{"compound": "(110)-oriented KAgSe2 surface", "space_group": "#15", "method": "ML-r2SCAN", "surface energy [J/m2]": 0.19}
{"compound": "amorphous B0.48Si0.46Al0.03Ca0.03Ox", "method": "ML-r²SCAN+rVV10", "remark": "a learned potential made the glass", "formation energy [eV/atom]": -2.79}
{"compound": "Pm-3m Ni3Si(110) on P42/mnm ZnF2(110)", "method": "ML-r²SCAN+rVV10 with HSE06 band edges", "remark": "this method failed a lab check", "electron barrier [eV]": 1.51}
{"compound": "(0001)-oriented BiInTeO6 surface", "space_group": "#163", "method": "ML-r2SCAN", "ionization energy [eV]": 5.75}
{"compound": "CoLi2S4", "space_group": "#74", "system": "Co and Li on each other's sites, charge: 0", "method": "ML-r2SCAN", "energy to exchange two nearby atoms [eV]": 0.69}
{"compound": "BaMn2Cr3In6F24", "space_group": "#2", "method": "ML-HSE06", "estimated band gap [eV]": 2.32}
{"compound": "Cu2CdGeTeSe3", "space_group": "Cm", "system": "Pd on Cu's site, in the growth that favours it most", "method": "ML-r²SCAN+rVV10 with HSE06 band edges", "remark": "further charges may be stable", "formation energy with Fermi level in mid gap [eV]": 1.36}
{"compound": "Ca0.5Pb0.5Zr0.75Hf0.25O3/CaHfO3 on a (001) Sr0.5Pb0.5HfO3 substrate", "method": "an ML model of a dielectric-dependent hybrid + SOC", "remark": "this method failed a lab check", "hole barrier from the first layer into the second [eV]": 1.35}